Throughout this document, values are a machine-learned model's estimates of what the named functional would produce, not calculations or measurements. Some random noise has been added.

For a complex of one vacancy and one Ga and one As on adjoining lattice sites in Ge (Fd-3m), the total binding energy (energy released on assembling the neutral cluster from isolated neutral defects) expected from surrogate HSE06 is about 2.5 eV.
For reference, the surrogate HSE06 binding energy (neutral pair relative to its separate neutral parts, positive if bound) for the Ni_i defect and Mg on a host lattice site in adjacent positions in the Ge lattice is about 1.26 eV.
In the surrogate HSE06 description of the nearest-neighbour configuration of an interstitial Ag atom and Fe substituting for Ge in SiGe (F-43m), the binding energy (drop in energy from two distant neutral defects to one neutral pair) is 1.7 eV.
In surrogate HSE06, the binding energy (energy released when two neutral defects form a neutral pair) associated with a defect pair in germanium with As substituting for Ge next to a substitutional Al atom is 1.5 eV.
Surrogate HSE06 puts the binding energy (drop in energy from two distant neutral defects to one neutral pair) for the Au_i defect and a single Te atom replacing Si side by side in silicon at about 0.3 eV.
Here the vacancy-dopant cluster binding energy (amount by which the neutral cluster lies below all its isolated neutral parts) for the vacancy-centred As3PV cluster in Si is given by surrogate HSE06 as 7.2 eV.
For reference, the surrogate HSE06 defect-defect binding energy for SiGe with La occupying one Si site sitting right next to the Co_Ge substitutional defect (remark: all defects neutral) is about 1.7 eV.
Based on surrogate HSE06, the attachment energy (one extra neutral interstitial joining a neutral cluster, positive if bound) for interstitial Au attached to a vacancy whose nearest neighbours include one Sb in Si is estimated at 5.1 eV.
We report the surrogate HSE06 incremental binding energy (separate cluster and interstitial minus the combined complex, all neutral) for interstitial H held at a vacancy decorated with three S on adjacent substitutional sites in Ge as 2.1 eV.
For a system consisting of a defect pair in Ge with Ga on a host lattice site next to Zr substituting for Ge, the surrogate HSE06 binding energy (neutral pair relative to its separate neutral parts, positive if bound) is -0.1 eV.
Note on a monovacancy with one N and one Bi substituted in its first shell in Ge (Fd-3m) (remark: all defects neutral): cumulative binding energy with surrogate HSE06 is about 3.6 eV.
For reference, the surrogate HSE06 neutral-pair binding energy for an interstitial Zn atom adjacent to Pt on the Si sublattice in SiGe, ordered as zinc blende (the real alloy is random) is 2.1 eV.
Within the surrogate HSE06 approximation, the neutral-interstitial binding energy for the defect in Ge (Fd-3m) made by adding an extra S atom between lattice sites to a vacant site bordered by four In in substitutional positions takes the value about 4.11 eV.
We consider one Sn atom in place of a host Ge atom next to Hf at an interstitial site in SiGe, ordered as zinc blende (the real alloy is random), for which the surrogate HSE06 neutral-pair binding energy is 0.7 eV.
As for interstitial Mn with one S atom in an interstitial position as its nearest neighbour in Si, the complex binding energy (sum of the two neutral formation energies minus that of the neutral pair) with surrogate HSE06 comes out at 1.42 eV.
